Estimates only: a machine-learned model predicted what each named method would give, and no value below is a calculation or measurement. Some random noise has been added.

The ML-r2SCAN+rVV10 relaxed interfacial work of separation for TaN-ended ε-Fe2N-type Ta2N(11-21) covered first with Cr at 1/3 monolayer coverage and then with Mo(110) (remark: this method has passed no lab check, and failed one on pairs that react) is about 4.53 J/m².
For TiN(001) deposited over C at an areal density of 5.0 nm^-2 on OsO2(110) (rutile structure) (remark: this method has passed no lab check, and failed one on pairs that react), the ML-r2SCAN+rVV10 work of adhesion (energy per area to part the interface into relaxed surfaces, leaving the impurity where the energy is lower) is 3.44 J/m2.
The impurity-modified work of separation that ML-r2SCAN assigns to Sb(0001)/AlN(11-20) (wurtzite structure) with an amount of B equivalent to 2.14 ML between film and substrate (remark: not checked against measurements) is 0.0 J/m².
Our ML-r2SCAN+rVV10 estimate of the relaxed work of adhesion for the interface between Ag(111) and rhombohedral perovskite-type LaAlO3(10-14) containing 11.1 O atoms per square nanometre (remark: this method failed a lab check: a work of adhesion's change between two substrates) is about 1.38 J/m².
As for Au(001) on Sc2O3(110) (bixbyite structure) with 0.88 ML of F between them (remark: this method failed a lab check: a work of adhesion's change between two substrates), the relaxed separation energy per unit area with ML-r2SCAN+rVV10 comes out at 1.8 J/m².
Using ML-r2SCAN, we find that the relaxed work of separation for W(110)/V-ended V3Si(001) (A15 structure) with 6.9 atoms of O per square nanometre between film and substrate (remark: not checked against measurements) is 2.3 J/m².
Question: For baddeleyite-type HfO2(-111) coated with Ni(001), with Mn impurities at 4.6e14 cm⁻² at the boundary (remark: not checked against measurements), what is the film-substrate work of separation (including relaxation, with the impurity remaining on the surface where it is more stable) in ML-r2SCAN? Answer: about 1.40 J/m2.
According to ML-r2SCAN+rVV10, the interfacial work of separation for Pd(001)/wurtzite-type ZnO(10-10) with B at 1.00 monolayer coverage between film and substrate (remark: this method failed a lab check: a work of adhesion's change between two substrates) equals about 2.5 J/m2.
Note on the Cr(110)/Fe2P-type Pd2Si(11-21) junction incorporating 12.2 atoms of B per square nanometre (remark: not checked against measurements): relaxed interfacial work of separation with ML-r2SCAN is about 2.5 J/m2.
In this work, the film-substrate work of separation (including relaxation, with the impurity remaining on the surface where it is more stable) for rutile-type TiO2(100) coated with TiN(001), with 12.3 atoms/nm² of N at the boundary (remark: not checked against measurements) at the ML-r2SCAN level is about 0.3 J/m².
Using ML-r2SCAN, we find that the work of separation for Pd(001) on wolframite-type InTaO4(-111) with 1/4 ML of Mg between them (remark: not checked against measurements) is 1.1 J/m2.
Applied to an overlayer of Al(111) on C49-type HfSi2(111) with N at an areal density of 11.4 nm^-2 at the buried interface (remark: not checked against measurements), ML-r2SCAN gives the relaxed adhesion energy (work per area to split the interface, minimized over which surface keeps the impurity) as 1.6 J/m².
We report the ML-r2SCAN+rVV10 work of separation (relaxed separated slabs minus the joined interface, per unit area, with the impurity on its preferred side) for a layer of K(110) on a substrate of B-ended Ta2B(001) (CuAl2 structure) with an amount of B equivalent to 1.29 ML sandwiched between them (remark: this method has passed no lab check, and failed one on pairs that react) as 1.9 J/m2.
The relaxed film-substrate work of separation that ML-r2SCAN+rVV10 assigns to Cd(0001) on ZrO2(111) (baddeleyite structure) with 12.8 atoms/nm² of C where the two meet (remark: this method failed a lab check: a work of adhesion's change between two substrates) is 0.5 J/m².
